Calculated results with some random noise added

At the approximate HSE06 level, Sc on Si's site next to interstitial O in 4H-SiC shows a binding energy for E_F pinned at the valence band's top of 1.14 eV. According to approximate HSE06, the Lu_Hf-V_O pair in monoclinic HfO2 has an energy of the +1/0 transition below the conduction band bottom of 1.91 eV.